Q: What does ML-r²SCANh give for Ag2TiSnS4 (Pmn21) (remark: without LO-TO splitting)?
A: The highest optical phonon frequency at Γ is 413 1/cm.

Task: estimate the ML-r2SCAN result for orthorhombic HfO<sub>5</sub>Sc<sub>2</sub> (Pnma, No. 62) (remark: without LO-TO splitting).
Answer: highest optical phonon frequency at Γ 764 1/cm

Q: What does ML-r²SCAN+rVV10 give for triclinic AlInLa<sub>2</sub>S<sub>6</sub> (P-1, No. 2) (remark: without LO-TO splitting)?
A: The highest optical phonon frequency at Γ is 432 1/cm.

Task: estimate the ML-r²SCAN+rVV10 result for orthorhombic Br<sub>3</sub>PoTl (Pnma, No. 62) (remark: without LO-TO splitting).
Answer: highest optical phonon frequency at Γ 176 1/cm

Task: estimate the ML-HSE06+D3 result for monoclinic Mg<sub>10</sub>S<sub>8</sub>Te<sub>8</sub>Ti<sub>3</sub> (Cm, No. 8) (remark: without LO-TO splitting).
Answer: highest optical phonon frequency at Γ 402 1/cm

Task: estimate the ML-r2SCAN result for orthorhombic Y-211 (BaY<sub>2</sub>CuO<sub>5</sub>) (Pnma, No. 62) (remark: without LO-TO splitting).
Answer: highest optical phonon frequency at Γ 608 1/cm

Task: estimate the ML-r2SCAN result for tetragonal Ba<sub>24</sub>MoO<sub>32</sub>TaZr<sub>2</sub> (P4/mmm, No. 123) (remark: without LO-TO splitting).
Answer: highest optical phonon frequency at Γ 621 1/cm

Q: What does ML-r2SCAN give for tetragonal CdHgMg<sub>2</sub>S<sub>4</sub> (I-42m, No. 121) (remark: without LO-TO splitting)?
A: The highest optical phonon frequency at Γ is 340 1/cm.

Task: estimate the ML-r2SCAN result for monoclinic O<sub>4</sub>PdW (P2<sub>1</sub>/c, No. 14) (remark: without LO-TO splitting).
Answer: highest optical phonon frequency at Γ 874 1/cm

Task: estimate the ML-r2SCAN result for monoclinic F<sub>2</sub>Ga<sub>2</sub>K<sub>2</sub>O<sub>3</sub> (C2/m, No. 12) (remark: without LO-TO splitting).
Answer: highest optical phonon frequency at Γ 796 1/cm

Task: estimate the ML-r²SCAN+rVV10 result for cubic As<sub>4</sub>PbSr<sub>4</sub> (P-43n, No. 218) (remark: without LO-TO splitting).
Answer: highest optical phonon frequency at Γ 192 1/cm

Q: What does ML-r2SCAN give for Pd5P8S2 (P-62m) (remark: without LO-TO splitting)?
A: The highest optical phonon frequency at Γ is 532 1/cm.